At the ML-HSE06 with spin–orbit coupling level, the Al₀.₁₂₅Ga₀.₈₇₅As/AlAs₀.₉₃₇₅Sb₀.₀₆₂₅ interface, (110) orientation, at the in-plane lattice constant of GaAs (remark: this method failed a lab check) shows an E_v(Al₀.₁₂₅Ga₀.₈₇₅As) - E_v(AlAs₀.₉₃₇₅Sb₀.₀₆₂₅) of 0.33 eV.